Machine-learning estimates, not calculations

YPt2(100) grown on CuAu3(110) was studied in surrogate r2SCAN+rVV10, where its work of separation equals 3.32 J/m². Within surrogate r2SCAN+rVV10, Fm-3m Rb2PbCl6(110) on Fm-3m SrF2(110) is found to have a work of separation of 0.19 J/m². CrN(100) grown on KNbO3(100) was studied in surrogate r2SCAN+rVV10, where its work of separation equals 0.68 J/m². Within surrogate r2SCAN+rVV10, CsBr(110) grown on TiS3(10-1) is found to have a work of separation of 0.28 J/m².